{"formula": "HfTa₂V₈Al", "sg": "P3m1", "xc": "ML-r2SCAN meta-GGA", "daylight transmission at 10 nm thickness [%]": 15.4}
{"formula": "Sc2RhAu3Ge4", "sg": "P-4m2", "xc": "ML-r2SCAN meta-GGA", "daylight transmission at 10 nm thickness [%]": 21.1}
{"formula": "BaGe₃", "sg": "C2/m", "xc": "ML-r2SCAN+rVV10", "daylight transmission at 10 nm thickness [%]": 25.4}
{"formula": "La₂Zn₃Sn", "sg": "Fmmm", "xc": "ML-r2SCAN meta-GGA", "daylight transmission at 10 nm thickness [%]": 30.8}
{"formula": "CoMnO₂", "sg": "R-3m", "xc": "ML-r2SCAN+U", "daylight transmission at 10 nm thickness [%]": 67.1}
{"formula": "Y₅Mg₃Sn₃", "sg": "P-6", "xc": "ML-r2SCAN meta-GGA", "daylight transmission at 10 nm thickness [%]": 26.1}
{"formula": "Y₂Al₅Pd₆Pt₂", "sg": "R-3m", "xc": "ML-r2SCAN meta-GGA", "daylight transmission at 10 nm thickness [%]": 35.6}
{"formula": "Mg₃AuZn₈", "sg": "P3m1", "xc": "ML-r2SCAN meta-GGA", "daylight transmission at 10 nm thickness [%]": 10.3}